{"formula": "SrBe₂N₂ (strontium beryllium nitride)", "sg": "I4/mcm", "case": "palladium-on-nitrogen substitution", "xc": "ML-r2SCAN with HSE06 band edges", "remark": "further charges may be stable", "transition level below conduction band (0/-1) [eV]": 0.69}
{"formula": "MgTe (magnesium telluride)", "sg": "P6₃/mmc", "case": "nitrogen-on-tellurium substitution", "xc": "ML-r2SCAN+rVV10 with HSE06 band edges", "remark": "further charges may be stable", "transition level below conduction band (0/-1) [eV]": 1.39}
{"formula": "PtSe₂ (platinum selenide)", "sg": "P3̄m1", "case": "promethium-on-platinum substitution", "xc": "ML-r2SCAN+rVV10 with HSE06 band edges", "remark": "further charges may be stable; 4f levels left out", "transition level below conduction band (0/-1) [eV]": 0.58}
{"formula": "SrBi2Ta2O9", "sg": "Cmc21", "case": "Al on Ta's site", "xc": "ML-HSE06 hybrid DFT", "remark": "further charges may be stable", "transition level below conduction band (0/-1) [eV]": 3.01}